Mg$_2$S$_9$ (Im-3m, #229) was studied in ML-r2SCAN and r2SCAN+rVV10, where its total (electronic + ionic) dielectric constant equals 6.04. AcOCl (P4/nmm) was studied in ML-r2SCAN and r2SCAN+rVV10, where its total (electronic + ionic) dielectric constant equals 13.2. Within ML-r2SCANh, Al1 Li1 Se2 (I4̄2d) is found to have a total (electronic + ionic) dielectric constant of 6.8. Within ML-r2SCAN and HSE06, Na$_7$CuMo$_4$O$_{16}$ (P2/m, #10) is found to have a total (electronic + ionic) dielectric constant of 7.9. Within ML-r2SCAN and r2SCAN+rVV10, AcAsS4 (I41/acd) is found to have a total (electronic + ionic) dielectric constant of 9.8. Within ML-r2SCANh, CaInO2Cl (P21) is found to have a total (electronic + ionic) dielectric constant of 9.9. BeCl$_2$ (P2$_1$3, #198) was studied in ML-PBE0, where its total (electronic + ionic) dielectric constant equals 3.93. Within ML-r2SCAN+U and HSE06, C$_{12}$H$_{19}$NO$_2$ (Cc, #9) is found to have a total (electronic + ionic) dielectric constant of 3.62.